Rough figures, taken from calculations and perturbed at random.

Result for the interface of NaTaₓSb₁₋ₓO₃ (x = 0.75) with PbTiO₃ on NaTa₀.₇₅Sb₀.₂₅O₃(001), approximate dielectric-dependent hybrid+SOC level, valence band offset ΔEv (positive if lower in PbTiO₃): -1.76 eV.
The approximate HSE06+SOC data give the valence band offset ΔEv (positive if lower in Si₀.₆₅₆₂₅Ge₀.₃₄₃₇₅) for the interface of Si₁₋ₓGeₓ (x = 0.59375) with Si₁₋ₓGeₓ (x = 0.34375) on Si₀.₇₅Ge₀.₂₅(001) as 0.3 eV.
Property: valence band offset ΔEv (positive if lower in In₀.₈₁₂₅Al₀.₁₈₇₅As); system: the interface of AlAs₁₋ₓSbₓ (x = 0.375) with InₓAl₁₋ₓAs (x = 0.8125) on GaP₀.₂₅Sb₀.₇₅(001); approximate HSE06+SOC value: -0.04 eV.
Here the valence band offset ΔEv (positive if lower in GaAs₀.₅₆₂₅Sb₀.₄₃₇₅) for the interface of GaAs₁₋ₓSbₓ (x = 0.6875) with GaAs₁₋ₓSbₓ (x = 0.4375) on InP(001) is given by approximate HSE06+SOC as 0.25 eV.
The approximate dielectric-dependent hybrid+SOC value of the valence band offset ΔEv (positive if lower in Ba₀.₅Sr₀.₅TiO₃) for the interface of KₓAg₁₋ₓNbO₃ (x = 0.5) with BaₓSr₁₋ₓTiO₃ (x = 0.5) on Ba₀.₅Sr₀.₅TiO₃(001) is 0.11 eV.
Turning to the interface of CdSe₁₋ₓTeₓ (x = 0.3125) with CdSe₁₋ₓTeₓ (x = 0.5) on CdSe₀.₆₈₇₅Te₀.₃₁₂₅(001), the approximate HSE06+SOC valence band offset ΔEv (positive if lower in CdSe₀.₅Te₀.₅) amounts to about 0.0 eV.
